ML estimates for real and hypothetical materials.

Within ML-r2SCAN+rVV10 with HSE06 band edges, the Ir(111)–1L PdS₂ interface (remark: this method failed a lab check) is found to have a Schottky barrier Φ_n of 0.75 eV. Within ML-r2SCAN with HSE06 band edges, α-Ga₂O₃(0001) covered by Fe (remark: this method failed a lab check) is found to have a Schottky barrier Φ_n of 0.90 eV.